ML-r2SCAN+SOC predicts that ordered Rb0.5K0.5AgCl2 [I222, no. 23] has a r2SCAN gap with the coupling of 2.1 eV.
ML-r2SCAN+SOC gives Ba2Si2Te5 [Pna21] a r2SCAN gap with the coupling of 1.5 eV.
ML-r2SCAN+SOC predicts that Si6H4O2NBr [P-1, no. 2] has a r2SCAN gap with the coupling of 2.4 eV.
ML-r2SCAN+SOC gives K5CuO2S [P4/mmm, no. 123] a r2SCAN gap with the coupling of 1.6 eV.
ML-r2SCAN+SOC predicts that Ge14H13N3O6 [P21] has a r2SCAN gap with the coupling of 2.6 eV.
ML-r2SCAN+SOC predicts that C4H4CuClF2S [P-1] has a r2SCAN gap with the coupling of 2.5 eV.
ML-r2SCAN+SOC gives Sb3O7F [Cmmm] a r2SCAN gap with the coupling of 0.8 eV.
ML-r2SCAN+SOC predicts that Sc3Tl4SbS12 [P1, no. 1] has a r2SCAN gap with the coupling of 1.1 eV.
ML-r2SCAN+SOC predicts that Ba3Yb4Po3C2Se3O28 [P4mm] has a r2SCAN gap with the coupling of 0.6 eV.
ML-r2SCAN+SOC gives LiGaTiGeO6 [P1, no. 1] a r2SCAN gap with the coupling of 3.6 eV.
ML-r2SCAN+SOC predicts that GeTiO4 [P-1] has a r2SCAN gap with the coupling of 3.2 eV.
ML-r2SCAN+SOC predicts that MgCaZnTe3 [Cmcm, no. 63] has a r2SCAN gap with the coupling of 1.6 eV.
ML-r2SCAN+SOC predicts that CuInI4 [I-4, no. 82] has a r2SCAN gap with the coupling of 1.4 eV.
ML-r2SCAN+SOC predicts that ordered Cs0.4K1.2Rb0.4MgSn [P-1, no. 2] has a r2SCAN gap with the coupling of 0.6 eV.
ML-r2SCAN+SOC predicts that C13H11NSP [P-1, no. 2] has a r2SCAN gap with the coupling of 2.7 eV.
ML-r2SCAN+SOC gives RbGdP2O7 [P21/c, no. 14] a r2SCAN gap with the coupling of 4.9 eV.
ML-r2SCAN+SOC predicts that K3Sc(AsO4)2 [C2/m, no. 12] has a r2SCAN gap with the coupling of 4.6 eV.
ML-r2SCAN+SOC predicts that SrEuCl2F2 [P4mm, no. 99] has a r2SCAN gap with the coupling of 1.0 eV.
ML-r2SCAN+SOC predicts that BaPbPdO3 [C2/m, no. 12] has a r2SCAN gap with the coupling of 0.6 eV.
ML-r2SCAN+SOC gives ordered Ba0.5Ca0.5GaAsO4 [Pmn21, no. 31] a r2SCAN gap with the coupling of 4.1 eV.
ML-r2SCAN+SOC gives (CNO3Br)(SeF6) [P-1, no. 2] a r2SCAN gap with the coupling of 2.8 eV.
ML-r2SCAN+SOC gives CaGa2Se4 [Fddd, no. 70] a r2SCAN gap with the coupling of 2.5 eV.
ML-r2SCAN+SOC gives Hf14H30N8O4Pt [P-1, no. 2] a r2SCAN gap with the coupling of 1.5 eV.
ML-r2SCAN+SOC predicts that SnB2O4 [P21/c, no. 14] has a r2SCAN gap with the coupling of 3.4 eV.